Estimates from a network trained on simulations for real and hypothetical materials

## β-Al0.25In0.25Ga1.5O3/β-AlGaO3 on β-Al0.25Ga1.75O3(010)
an ML model of a dielectric-dependent hybrid+SOC results
remark: this method failed a lab check
valence band discontinuity ΔEv (positive if higher in β-Al0.25In0.25Ga1.5O3): 0.03 eV

## KNbO3–PbTiO3 heterointerface on a (001) LaGaO3 substrate
an ML model of a dielectric-dependent hybrid+SOC results
remark: this method failed a lab check
valence band discontinuity ΔEv (positive if higher in KNbO3): -1.18 eV

## β-Al0.25In0.25Ga1.5O3–β-AlGa0.75In0.25O3 heterointerface on a (−201) β-Ga2O3 substrate
an ML model of a dielectric-dependent hybrid+SOC results
remark: this method failed a lab check
valence band discontinuity ΔEv (positive if higher in β-Al0.25In0.25Ga1.5O3): 0.18 eV

## Ag0.5K0.5SbO3–NaTaO3 heterointerface on a (001) SrTiO3 substrate
an ML model of a dielectric-dependent hybrid+SOC results
remark: this method failed a lab check
valence band discontinuity ΔEv (positive if higher in K0.5Ag0.5SbO3): 0.82 eV

## β-Ga1.25Al0.75O3–β-Ga0.5Al1.5O3 heterointerface on a (001) β-Al0.25Ga1.75O3 substrate
an ML model of a dielectric-dependent hybrid+SOC results
remark: this method failed a lab check
valence band discontinuity ΔEv (positive if higher in β-Al0.75Ga1.25O3): 0.23 eV

## BaSnO3–Ba0.5Sr0.5Zr0.75Sn0.25O3 heterointerface on a (001) NdScO3 substrate
an ML model of a dielectric-dependent hybrid+SOC results
remark: this method failed a lab check
valence band discontinuity ΔEv (positive if higher in BaSnO3): -0.08 eV

## LaInO3–PbGe0.5Ti0.5O3 heterointerface on a (001) AgNbO3 substrate
an ML model of a dielectric-dependent hybrid+SOC results
remark: this method failed a lab check
valence band discontinuity ΔEv (positive if higher in LaInO3): -0.76 eV

## LaScO3–La0.5Y0.5Al0.5Lu0.5O3 heterointerface on a (001) LaScO3 substrate
an ML model of a dielectric-dependent hybrid+SOC results
remark: this method failed a lab check
valence band discontinuity ΔEv (positive if higher in LaScO3): -0.21 eV

## KTaO3–Pb0.5Ca0.5SnO3 heterointerface on a (001) LaGaO3 substrate
an ML model of a dielectric-dependent hybrid+SOC results
remark: this method failed a lab check
valence band discontinuity ΔEv (positive if higher in KTaO3): -1.07 eV

## BaTi0.75Sn0.25O3–BaTiO3 heterointerface on a (001) RbTaO3 substrate
an ML model of a dielectric-dependent hybrid+SOC results
remark: this method failed a lab check
valence band discontinuity ΔEv (positive if higher in BaSn0.25Ti0.75O3): -0.33 eV

## β-Ga1.25Al0.75O3–β-Ga0.75Al1.25O3 heterointerface on a (−201) β-Ga2O3 substrate
an ML model of a dielectric-dependent hybrid+SOC results
remark: this method failed a lab check
valence band discontinuity ΔEv (positive if higher in β-Al0.75Ga1.25O3): 0.16 eV

## Ba0.5Sr0.5Hf0.25Sn0.75O3–BiIn0.75Sc0.25O3 heterointerface on a (001) NaTaO3 substrate
an ML model of a dielectric-dependent hybrid+SOC results
remark: this method failed a lab check
valence band discontinuity ΔEv (positive if higher in Ba0.5Sr0.5Hf0.25Sn0.75O3): -1.59 eV

## β-Al1.25In0.25Ga0.5O3–β-Ga1.75Al0.25O3 heterointerface on a (010) β-Al1.25Ga0.75O3 substrate
an ML model of a dielectric-dependent hybrid+SOC results
remark: this method failed a lab check
valence band discontinuity ΔEv (positive if higher in β-Al1.25In0.25Ga0.5O3): -0.15 eV

## Pb0.5Ca0.5SnO3–AgTaO3 heterointerface on a (001) LaAl0.5Ga0.5O3 substrate
an ML model of a dielectric-dependent hybrid+SOC results
remark: this method failed a lab check
valence band discontinuity ΔEv (positive if higher in Ca0.5Pb0.5SnO3): 0.28 eV

## β-Ga1.75In0.25O3–β-Ga0.75Al1.25O3 heterointerface on a (001) β-Al1.25In0.25Ga0.5O3 substrate
an ML model of a dielectric-dependent hybrid+SOC results
remark: this method failed a lab check
valence band discontinuity ΔEv (positive if higher in β-In0.25Ga1.75O3): 0.24 eV

## AgNbO3–Ca0.5Sr0.5HfO3 heterointerface on a (001) SrTiO3 substrate
an ML model of a dielectric-dependent hybrid+SOC results
remark: this method failed a lab check
valence band discontinuity ΔEv (positive if higher in AgNbO3): 1.26 eV

## NaSb0.75Ta0.25O3–AgTaO3 heterointerface on a (001) SmScSe3 substrate
an ML model of a dielectric-dependent hybrid+SOC results
remark: this method failed a lab check
valence band discontinuity ΔEv (positive if higher in NaTa0.25Sb0.75O3): -1.16 eV

## PbSn0.25Zr0.75O3–BiScO3 heterointerface on a (001) SrZr0.25Hf0.75O3 substrate
an ML model of a dielectric-dependent hybrid+SOC results
remark: this method failed a lab check
valence band discontinuity ΔEv (positive if higher in PbZr0.75Sn0.25O3): 0.02 eV

## β-Ga0.75Al1.25O3–β-In0.5Al1.5O3 heterointerface on a (−201) β-AlGaO3 substrate
an ML model of a dielectric-dependent hybrid+SOC results
remark: this method failed a lab check
valence band discontinuity ΔEv (positive if higher in β-Al1.25Ga0.75O3): -0.34 eV

## SrTiO3–Pb0.5Sr0.5TiO3 heterointerface on a (001) SrTiO3 substrate
an ML model of a dielectric-dependent hybrid+SOC results
remark: this method failed a lab check
valence band discontinuity ΔEv (positive if higher in SrTiO3): -0.88 eV

## NaNbO3–LaY0.25Sc0.75O3 heterointerface on a (001) KTa0.75Nb0.25O3 substrate
an ML model of a dielectric-dependent hybrid+SOC results
remark: this method failed a lab check
valence band discontinuity ΔEv (positive if higher in NaNbO3): 0.08 eV

## PbZr0.25Ge0.75O3/KNbO3 on Sr0.5Ca0.5GeO3(001)
an ML model of a dielectric-dependent hybrid+SOC results
remark: this method failed a lab check
valence band discontinuity ΔEv (positive if higher in PbZr0.25Ge0.75O3): 0.93 eV

## Sr0.5Pb0.5TiO3/Ba0.5Ca0.5Zr0.25Hf0.75O3 on SrSnO3(001)
an ML model of a dielectric-dependent hybrid+SOC results
remark: this method failed a lab check
valence band discontinuity ΔEv (positive if higher in Sr0.5Pb0.5TiO3): 1.45 eV

## β-Al0.25In0.25Ga1.5O3–β-In0.5Al1.5O3 heterointerface on a (−201) β-AlGaO3 substrate
an ML model of a dielectric-dependent hybrid+SOC results
remark: this method failed a lab check
valence band discontinuity ΔEv (positive if higher in β-Al0.25In0.25Ga1.5O3): 0.16 eV

## PbTiO3/YInO3 on La0.5Bi0.5Al0.5Sc0.5O3(001)
an ML model of a dielectric-dependent hybrid+SOC results
remark: this method failed a lab check
valence band discontinuity ΔEv (positive if higher in PbTiO3): 1.04 eV

## β-Ga0.5Al1.5O3–β-Al1.25In0.25Ga0.5O3 heterointerface on a (001) β-Ga2O3 substrate
an ML model of a dielectric-dependent hybrid+SOC results
remark: this method failed a lab check
valence band discontinuity ΔEv (positive if higher in β-Al1.5Ga0.5O3): -0.07 eV

## β-Al1.25In0.25Ga0.5O3/β-Al1.25Ga0.75O3 on β-Al0.5Ga1.5O3(001)
an ML model of a dielectric-dependent hybrid+SOC results
remark: this method failed a lab check
valence band discontinuity ΔEv (positive if higher in β-Al1.25In0.25Ga0.5O3): 0.03 eV

## Na0.5K0.5TaO3–YGaO3 heterointerface on a (001) Ba0.5Pb0.5TiO3 substrate
an ML model of a dielectric-dependent hybrid+SOC results
remark: this method failed a lab check
valence band discontinuity ΔEv (positive if higher in K0.5Na0.5TaO3): -0.02 eV

## PbTi0.75Zr0.25O3–Sr0.5Ba0.5HfO3 heterointerface on a (001) Sr0.5Ca0.5HfO3 substrate
an ML model of a dielectric-dependent hybrid+SOC results
remark: this method failed a lab check
valence band discontinuity ΔEv (positive if higher in PbZr0.25Ti0.75O3): 1.39 eV

## β-Ga1.5In0.5O3–β-Ga1.25Al0.75O3 heterointerface on a (001) β-Al0.75Ga1.25O3 substrate
an ML model of a dielectric-dependent hybrid+SOC results
remark: this method failed a lab check
valence band discontinuity ΔEv (positive if higher in β-In0.5Ga1.5O3): 0.27 eV

## SrSnO3–Pb0.5Ba0.5ZrO3 heterointerface on a (001) SrTiO3 substrate
an ML model of a dielectric-dependent hybrid+SOC results
remark: this method failed a lab check
valence band discontinuity ΔEv (positive if higher in SrSnO3): -1.43 eV

## PbZrO3–SrSn0.25Zr0.75O3 heterointerface on a (001) LaAlO3 substrate
an ML model of a dielectric-dependent hybrid+SOC results
remark: this method failed a lab check
valence band discontinuity ΔEv (positive if higher in PbZrO3): 1.51 eV